crystal & space group & system & functional & remark & result \\
\hline
BaSr2Ag6 & P6/mmm & - & ML-DFT (r2SCAN) & - & bare plasma frequency ω$_{pl}$ 4.49 eV \\
amorphous Al63Mg37 oxynitride with 32% N & - & - & an ML model of a learned potential & - & mass density 2.90 g cm⁻³ \\
Sr$_{3}$BRhO$_{6}$ & R$\bar{3}$c, rhombohedral & - & ML-DFT (r2SCAN) & - & ion-clamped dielectric constant 4.17 \\
MgGa$_{3}$CoCu$_{6}$IrAu$_{8}$ & Pmm2, orthorhombic & - & ML-DFT (r2SCAN) & - & bare plasma frequency ω$_{pl}$ 4.56 eV \\
Mn$_{3}$Sr$_{4}$ & C2/m, monoclinic & - & ML-DFT (r2SCAN) & - & bulk elastic modulus 20.5 GPa \\
KF(100)/MgH$_{2}$(100) interface, coincidence cell 3 & - & - & ML-r2SCAN+rVV10 with HSE06 band edges & - & valence-band edge of the film above that of the substrate -2.40 eV \\
La0.5Bi0.5InO3/Sr0.5Pb0.5SnO3 on PbHf0.5Sn0.5O3(001) & - & - & an ML model of a dielectric-dependent hybrid+SOC & this method failed a lab check & conduction-band edge of the second layer above that of the first layer -1.09 eV \\
InCuMoO$_{2}$ & C2/m, monoclinic & - & ML-DFT (r2SCAN) & - & estimated E$_{gap}$ 0.00 eV \\
BeO(10$\bar{1}$0) covered by CaF$_{2}$(111) & - & - & ML-r2SCAN+rVV10 & this method failed a lab check & ideal work of separation 0.87 J/m² \\
NbAl & P4/mmm, tetragonal & - & ML-DFT (PBEsol) & - & room-temperature resistivity 11.7 μΩ-cm \\
NiY$_{2}$TeCl$_{8}$ & Cmmm, orthorhombic & - & ML-r2SCAN+U & - & hole effective mass 2.22 m0 \\
amorphous Ba36La27Te20Hf17 oxide & - & - & ML-r2SCAN+rVV10 & a learned potential made the glass & energy of formation -2.98 eV per atom \\
Mo(110)/CaF$_{2}$(111) & - & - & ML-r2SCAN+rVV10 & this method failed a lab check & ideal work of separation 0.56 J/m² \\
ZrGa2 on BAs(001) & - & - & ML-DFT (r2SCAN) & - & interfacial energy per unit area (γ$_{int}$) 0.86 J/m² \\
CaLaMgFeO$_{6}$ & Cm, monoclinic & - & ML-DFT (r2SCAN) & - & ΔH$_{f}$ -2.71 eV per atom \\
Ca2HfMoO6 & P21/c & - & ML-r2SCAN+U and HSE06 & - & ion-clamped dielectric constant 4.61 \\
NaSnOF$_{3}$ & R3, rhombohedral & - & ML-r2SCANh & - & ion-clamped dielectric constant 2.28 \\
monolayer GaTe on Pb(100) & - & - & ML-r2SCAN+rVV10 with HSE06 band edges & this method failed a lab check & electron Schottky barrier 0.49 eV \\
amorphous As85W15 oxide & - & - & ML-hybrid DFT (HSE06) & a learned potential made the glass & estimated electronic band gap taking tail states into account 4.15 eV \\
Nd$_{3}$O$_{2}$ & Fddd, orthorhombic & - & ML-DFT (r2SCAN) & 4f levels left out & estimated E$_{gap}$ 0.00 eV \\
Cs$_{4}$I$_{2}$BiN & Amm2, orthorhombic & - & ML-r2SCAN+rVV10 & - & effective mass of electrons 0.63 m0 \\
ScMoBC & Cmcm & - & ML-DFT (PBEsol) & - & estimated E$_{gap}$ 0.00 eV \\
MnAl$_{6}$ & Cmcm, orthorhombic & Al and Mn on each other's sites, charge: 0 & ML-DFT (r2SCAN) & - & swap energy ΔE$_{swap}$ for two nearby atoms 1.36 eV \\
Sr$_{2}$MgSiSeS$_{3}$ & Cm, monoclinic & (010) slab & ML-r2SCAN+rVV10 & - & surface formation energy 0.74 J/m² \\
amorphous Te$_{89}$Si$_{8}$In$_{3}$ & - & - & ML-r2SCAN+rVV10 & a learned potential made the glass & Young modulus 18.6 GPa \\
GdAlO$_{3}$(001) covered by CuAlSe$_{2}$(110) & - & - & ML-r2SCAN+rVV10 & this method failed a lab check & ideal work of separation 1.59 J/m² \\
CaF$_{2}$(111) covered by Ir(110) & - & - & ML-r2SCAN+rVV10 & this method failed a lab check & ideal work of separation 0.75 J/m² \\
P3121 Te(10-10) on Ia-3 Lu2O3(100) & - & - & ML-r2SCAN+rVV10 with HSE06 band edges & - & valence-band edge of the film above that of the substrate 2.85 eV \\
Si$_{7}$H$_{4}$Br$_{2}$O$_{2}$Se & P2$_{1}$, monoclinic & - & ML-r2SCAN+rVV10 & - & effective mass of electrons 1.33 m0 \\
Zr$_{3}$Re$_{6}$Tc$_{2}$C$_{5}$ & P4/mmm, tetragonal & - & ML-DFT (r2SCAN) & - & shear modulus 180 GPa \\
TlSnI3 & Pnma & - & ML-hybrid DFT (HSE06) & - & estimated E$_{gap}$ 2.45 eV \\
Na$_{4}$Si$_{23}$ & Pm$\bar{3}$n, cubic & - & ML-DFT (r2SCAN) & - & ΔH$_{f}$ 0.03 eV per atom \\